Machine-learning estimates, not calculations

alpha-SnO, complex of O substituting for Sn and Te replacing an O atom | estimated HSE06 | binding energy (positive if they attract) (O_Sn(0) + Te_O(0) + h⁺ → O_Sn–Te_O(+1)) 1.31 eV
2H-MoS2, nearest-neighbor pair of silicon replacing a molybdenum atom and carbon at a molybdenum site | ML-HSE06 | neutral-state association energy 0.61 eV
LiTaO3 (space group R3c), Be interstitial [+2], rhombohedral | ML-predicted r2SCAN | migration energy 1 eV
SiO2, interstitial Pt with charge +1, α-quartz | estimated r2SCAN | energy barrier for diffusion (excluding formation) 0.6 eV
ferroelectric orthorhombic HfO2, W on the Hf site next to W substituting for Hf | surrogate HSE06 | binding energy (positive if they attract) (Fermi level at the host's own trapped hole's level) -0.26 eV
C-type Sc2O3, Fe_Sc-Cu_i pair | ML-predicted HSE06 | E_B (neutral) 2.85 eV
wurtzite ZnO, 1NN complex of the P_Zn substitutional defect with the Re-on-Zn substitution | ML-HSE06 | binding energy (positive if they attract) (Fermi level at the valence band's top) -2.9 eV
diamond cubic Si, H_i-Mn_i complex | estimated HSE06 | binding energy at E_F = the valence band's top 0.57 eV
ZrO2, Mo_Zr with a neighbouring V_Zr, q = -2, monoclinic | estimated r2SCAN | rate-limiting migration barrier 3.07 eV
rock-salt MgO, complex of S in place of one O atom and Zn on the Mg site | ML-predicted HSE06 | stabilization energy of the pair in S_O(0) + Zn_Mg(0) → S_O–Zn_Mg(0) 0.63 eV
alpha-Al2O3 (space group R-3c), complex of a scandium atom occupying an aluminum site and a Zn_Al substitution | ML-HSE06 (remark: shallow levels aren't counted) | transition level above valence band (0/-1) 1.1 eV
bixbyite In2O3, interstitial As atom [-1] | surrogate HSE06 | hopping barrier for long-range diffusion 1.28 eV
ZnTe (space group F-43m), Se_Te-V_Te pair | ML-estimated HSE06 | equilibrium binding energy at the conduction band's bottom 0.23 eV
rutile GeO2, complex of Zr substituting for Ge and interstitial N | surrogate HSE06 | binding energy for Zr_Ge(0) + N_i(-1) → Zr_Ge–N_i(-1) 0.56 eV
Hf0.5Zr0.5O2 in hafnia's polar orthorhombic form, with Hf and Zr in alternate (001) planes, Si on the Zr sublattice adjacent to the Na_Hf substitutional defect | ML-predicted HSE06 | fixed-charge binding energy (q = -3) 0.77 eV
β-Ga2O3 (space group C2/m), Sr at a Ga site paired with a Fe atom at an interstitial site | surrogate HSE06 (remark: shallow levels aren't counted) | 0/-1 level, VBM-referenced 4.05 eV
InGaZnO4 (space group P2/m), Na_In substitutional defect with one Na atom in an interstitial position as its nearest neighbour, an ordered alloy | ML-estimated HSE06 | binding energy, neutral complex from neutral partners 3.2 eV
wurtzite GaN (space group P63mc), interstitial Cl next to interstitial F | surrogate HSE06 | binding energy for Cl_i(+1) + F_i(0) → Cl_i–F_i(+1) 1.06 eV
zinc-blende ZnSe, Si-on-Se substitution paired with the Zn monovacancy at nearest-neighbour distance | ML-estimated HSE06 | binding energy of the complex formed via Si_Se(+2) + v_Zn(0) → Si_Se–v_Zn(+2) 2.9 eV
Si3N4, O_i in the +2 charge state, β-phase | surrogate r2SCAN | migration barrier 1.23 eV
zinc-blende GaAs (space group F-43m), V_As vacancy paired with a Cr_i interstitial | surrogate HSE06 (remark: shallow levels aren't counted) | transition level above valence band (+1/0) 0.63 eV
Si2N2O (space group Cmc21), interstitial manganese diffusion, orthorhombic, charge +3 | ML-predicted r2SCAN | activation energy for migration 0.56 eV
hexagonal La2O3, C on O's site next to Fe on La's site | estimated HSE06 | defect-pair binding energy for C_O(+6) + Fe_La(-1) → C_O–Fe_La(+5) 2.54 eV
4H-SiC (space group P63mc), complex of Ti at a site normally held by C and F substituting for C at nearest-neighbour separation | estimated HSE06 (remark: shallow levels aren't counted) | E(+3/+1) − E_VBM 0.88 eV
zinc-blende CdTe (space group F-43m), substitutional In on the Cd sublattice paired with O on the Te site | ML-estimated HSE06 | binding energy when E_F lies at mid-gap 0.08 eV
tetragonal SrTiO3, As occupying one Ti site in the first coordination shell of C on the O sublattice | surrogate HSE06 (remark: shallow levels aren't counted) | (+3/+1) level measured from the valence band maximum 2.62 eV
zircon-type HfSiO4, substitutional Na on the Si site with an empty Si lattice site as its nearest neighbour | estimated HSE06 (remark: shallow levels aren't counted) | ε(+1/0) − E_V 1.4 eV
BN (space group F-43m), complex of a Ba_B substitution and Be at a B site | ML-predicted HSE06 | binding energy, neutral complex from neutral partners 2.45 eV
zinc-blende ZnS (space group F-43m), nearest-neighbor pair of a V_S vacancy and Y at a Zn site | ML-estimated HSE06 | binding energy (positive if they attract) (Fermi level at the conduction band's bottom) 1.89 eV
diamond (C), Be substituting for C and the Co_i defect side by side | surrogate HSE06 (remark: shallow levels aren't counted) | thermodynamic charge transition level (0/-1) from the valence band 1.6 eV
SnO2, diffusing W interstitials, q = +4, rutile | surrogate r2SCAN | migration enthalpy 1.38 eV
YF3 (space group Pnma), vacancy-assisted S on F sites (with V_F) in charge state -2, orthorhombic | ML-estimated HSE06 | kinetic barrier to long-range diffusion 1.93 eV